{"compound": "CoSbTe", "space_group": "P2_13", "method": "ML-r2SCAN+rVV10 shifted to the HSE06 gap", "ideal PCE at 0.5 μm absorber thickness (direct transitions only) [%]": 21.2}
{"compound": "HfHBr3", "space_group": "Ima2", "method": "ML-r2SCAN+rVV10 shifted to the HSE06 gap", "ideal PCE at 0.5 μm absorber thickness (direct transitions only) [%]": 0.1}
{"compound": "Tl6H4Se", "space_group": "Cmcm", "method": "ML-r2SCAN+rVV10 shifted to the HSE06 gap", "ideal PCE at 0.5 μm absorber thickness (direct transitions only) [%]": 20.3}
{"compound": "Pu(AsH4)3", "space_group": "Fm-3c", "method": "ML-r2SCAN shifted to the HSE06 gap", "ideal PCE at 0.5 μm absorber thickness (direct transitions only) [%]": 3.6}
{"compound": "Th2V3(AuS4)6", "space_group": "P1", "method": "ML-r2SCAN+U shifted to the HSE06 gap", "ideal PCE at 0.5 μm absorber thickness (direct transitions only) [%]": 23.4}
{"compound": "Sr3CaTi3SiN8", "space_group": "P2/m", "method": "ML-r2SCAN shifted to the HSE06 gap", "ideal PCE at 0.5 μm absorber thickness (direct transitions only) [%]": 15.2}
{"compound": "Rh4Zr3Te4", "space_group": "P-43m", "method": "ML-r2SCAN shifted to the HSE06 gap with spin–orbit coupling", "ideal PCE at 0.5 μm absorber thickness (direct transitions only) [%]": 27.4}
{"compound": "Rb2KNaO2", "space_group": "Ibam", "method": "ML-r2SCAN shifted to the HSE06 gap", "ideal PCE at 0.5 μm absorber thickness (direct transitions only) [%]": 1.0}
{"compound": "Bi3GaS6", "space_group": "P2_1/m", "method": "ML-r2SCAN shifted to the HSE06 gap with spin–orbit coupling", "ideal PCE at 0.5 μm absorber thickness (direct transitions only) [%]": 25.8}
{"compound": "Ra2OTe", "space_group": "R-3m", "method": "ML-r2SCAN+rVV10 shifted to the HSE06 gap", "ideal PCE at 0.5 μm absorber thickness (direct transitions only) [%]": 8.3}
{"compound": "Cs2TcClF5", "space_group": "I4mm", "method": "ML-r2SCAN shifted to the HSE06 gap", "ideal PCE at 0.5 μm absorber thickness (direct transitions only) [%]": 0.0}
{"compound": "Sn2GeO6", "space_group": "Pnnm", "method": "ML-r2SCAN+rVV10 shifted to the HSE06 gap", "ideal PCE at 0.5 μm absorber thickness (direct transitions only) [%]": 0.7}
{"compound": "Pb5MoTi4O15", "space_group": "Cmm2", "method": "ML-r2SCAN shifted to the HSE06 gap", "ideal PCE at 0.5 μm absorber thickness (direct transitions only) [%]": 9.3}
{"compound": "PdS", "space_group": "P4_2/mmc", "method": "ML-r2SCAN shifted to the HSE06 gap", "ideal PCE at 0.5 μm absorber thickness (direct transitions only) [%]": 19.5}
{"compound": "Mg3Tl2Se6", "space_group": "R3", "method": "ML-r2SCAN+rVV10 shifted to the HSE06 gap", "ideal PCE at 0.5 μm absorber thickness (direct transitions only) [%]": 29.1}
{"compound": "FrAs2IO8", "space_group": "C2/m", "method": "ML-r2SCAN shifted to the HSE06 gap", "ideal PCE at 0.5 μm absorber thickness (direct transitions only) [%]": 0.7}
{"compound": "La2PdSiO6", "space_group": "Pnma", "method": "ML-r2SCAN+rVV10 shifted to the HSE06 gap", "ideal PCE at 0.5 μm absorber thickness (direct transitions only) [%]": 0.8}
{"compound": "C20H24", "space_group": "R-3", "method": "ML-r2SCAN+rVV10 shifted to the HSE06 gap", "ideal PCE at 0.5 μm absorber thickness (direct transitions only) [%]": 0.0}
{"compound": "RbTiBr3", "space_group": "P-1", "method": "ML-r2SCAN+rVV10 shifted to the HSE06 gap", "ideal PCE at 0.5 μm absorber thickness (direct transitions only) [%]": 3.0}
{"compound": "GaO(NO3)", "space_group": "Pcca", "method": "ML-r2SCAN+rVV10 shifted to the HSE06 gap", "ideal PCE at 0.5 μm absorber thickness (direct transitions only) [%]": 0.0}
{"compound": "LaSc2In3Se6", "space_group": "C2/m", "method": "ML-r2SCAN+rVV10 shifted to the HSE06 gap", "ideal PCE at 0.5 μm absorber thickness (direct transitions only) [%]": 8.4}
{"compound": "Rb5IBr4", "space_group": "C2/m", "method": "ML-r2SCAN+rVV10 shifted to the HSE06 gap", "ideal PCE at 0.5 μm absorber thickness (direct transitions only) [%]": 0.1}
{"compound": "Nb2O5", "space_group": "Pmma", "method": "ML-r2SCAN shifted to the HSE06 gap", "ideal PCE at 0.5 μm absorber thickness (direct transitions only) [%]": 0.2}
{"compound": "Mg4Mn4P2O13", "space_group": "P2_1/c", "method": "ML-r2SCAN+U shifted to the HSE06 gap", "ideal PCE at 0.5 μm absorber thickness (direct transitions only) [%]": 0.0}
{"compound": "Rb2Li4UO6", "space_group": "P-3m1", "method": "ML-r2SCAN shifted to the HSE06 gap with spin–orbit coupling", "ideal PCE at 0.5 μm absorber thickness (direct transitions only) [%]": 0.0}
{"compound": "Sc2Cu3Ag3Pb2S8", "space_group": "Cmcm", "method": "ML-r2SCAN shifted to the HSE06 gap", "ideal PCE at 0.5 μm absorber thickness (direct transitions only) [%]": 15.9}
{"compound": "NaTlPuCl6", "space_group": "P-31c", "method": "ML-r2SCAN+rVV10 shifted to the HSE06 gap", "ideal PCE at 0.5 μm absorber thickness (direct transitions only) [%]": 18.0}
{"compound": "K2Li2HgBiSbTe5", "space_group": "Pmn2_1", "method": "ML-r2SCAN shifted to the HSE06 gap", "ideal PCE at 0.5 μm absorber thickness (direct transitions only) [%]": 26.3}
{"compound": "Ag2GeTe2Se", "space_group": "Cmc2_1", "method": "ML-r2SCAN+rVV10 shifted to the HSE06 gap", "ideal PCE at 0.5 μm absorber thickness (direct transitions only) [%]": 17.7}
{"compound": "LaPSe2S2", "space_group": "Pm", "method": "ML-r2SCAN+rVV10 shifted to the HSE06 gap", "ideal PCE at 0.5 μm absorber thickness (direct transitions only) [%]": 5.1}
{"compound": "(PH4)2TiF5", "space_group": "Pnma", "method": "ML-r2SCAN+U+rVV10 shifted to the HSE06 gap", "ideal PCE at 0.5 μm absorber thickness (direct transitions only) [%]": 0.2}
{"compound": "Na2VBr2Cl2", "space_group": "Cmmm", "method": "ML-r2SCAN+U+rVV10 shifted to the HSE06 gap", "ideal PCE at 0.5 μm absorber thickness (direct transitions only) [%]": 0.0}